Surrogate-model predictions.

- PtAgAu6 (space group P4/mmm): ML-r2SCAN reflectance (550 nm) 58.7 %
- Ti5Ga6SnGe2Pd2 (space group Amm2): ML-r2SCAN reflectance (550 nm) 52.3 %
- Y2Cu4Ga3Si (space group P-4m2): ML-r2SCAN reflectance (550 nm) 51.2 %
- LaMg2Ga (space group Cmcm): ML-r2SCAN reflectance (550 nm) 65.7 %
- LuTi35ReAg12 (space group Amm2): ML-r2SCAN reflectance (550 nm) 57.5 %
- In2Ag3Se12S (space group P4/n): ML-r2SCAN reflectance (550 nm) 31.2 %
- Ag2Ca3La (space group Cmmm): ML-r2SCAN reflectance (550 nm) 62.2 %
- YBi3 (space group Pm-3m): ML-r²SCAN+rVV10 reflectance (550 nm) 68.0 %
- Al2Zn17 (space group R-3m): ML-r2SCAN reflectance (550 nm) 82.0 %
- CrGa8Ru7Au28 (space group P2/c): ML-r2SCAN reflectance (550 nm) 60.2 %
- Ca3Y3ScSe8 (space group R-3m): ML-r2SCAN reflectance (550 nm) 12.5 %
- Ta3V4Ga4Mo (space group Immm): ML-r2SCAN reflectance (550 nm) 55.5 %